crystal & space group & case & theory & E$_{surf}$ [J/m²] \\
\hline
In3CsO & P-3m1 & (01-12) surface & ML-r2SCAN+rVV10 & 0.43 \\